Estimated by a model fitted to DFT

Task: estimate the surrogate r2SCAN result for Bi migration by the interstitial mechanism in Y2O3 in Ia-3 (bixbyite, charge +5).
Answer: migration energy 2.14 eV

Task: estimate the ML-estimated HSE06 result for mobile interstitial Ta [+2] in SiC in P63mc (4H).
Answer: migration barrier 2.21 eV

Task: estimate the ML-predicted r2SCAN result for the interstitial Si atom, q = -2 in HfO2 (monoclinic).
Answer: migration barrier 1.95 eV

Q: What does ML-HSE06 give for interstitially diffusing Au carrying total charge -1 in BeO (wurtzite)?
A: The migration barrier is 1.05 eV.